A fitted model's guesses for real and hypothetical materials.

Sr2Sn3O8 (#12) by ML-r2SCAN -> predicted gap slope with log volume -5.41 eV
MgCaZrGa (#99) by ML-r2SCAN -> least unscreened plasma energy over polarisations 1.74 eV
Li2ScGaO4 (P2/m) by ML-r2SCAN -> distance to the next valence band 0.027 eV
Ag3Zn2S (#166) by ML-r2SCAN -> permittivity at 633 nm (ε2) 15.2
Ca2TiGa2 (Immm) by ML-r2SCAN (remark: probably metallic, and in good metals electrons carry most of the heat) -> minimum lattice thermal conductivity 0.726 W/(m K)
SrB2Se4 (I422) by ML-r2SCAN+rVV10 -> distance to the next conduction band 0.90 eV
SrSn4Te5 (#12) by ML-r2SCAN + SOC -> valence spin splitting coefficient α 0.0000 eV Å
CsEr2Ag3Se5 (#63), at 300 K by ML-r2SCAN+rVV10 -> heat capacity weighted anharmonic linewidth percent of frequency 4.65
InCl3 (C2/m) by ML-r2SCAN+rVV10 shifted to the HSE06 gap -> efficiency of an ideal solar cell 0.5 μm thick by direct absorption 0.0 %
Ca2GaSn4 (#139) by ML-r2SCAN -> interband ε2 (2 eV) 14.8
Au2CrF8 (#121) by ML-r2SCAN+U -> interband ε2 (1.25 eV) 1.65
BeSiAs2 (#122), point defect Fe_Be by ML-DD-RSH-CAM (remark: further charges may be stable) -> transition level below conduction band (0/-1) 0.33 eV